Estimated by a model fitted to DFT

4H-SiC, S_C substitutional defect in the first coordination shell of one Cu atom in an interstitial position / ML-predicted HSE06 (remark: shallow levels aren't counted) / ε(+3/+1) referenced to the valence band edge: 1.48 eV